1. AlLuSeS2 in R3m: ML-r2SCAN E 50 GPa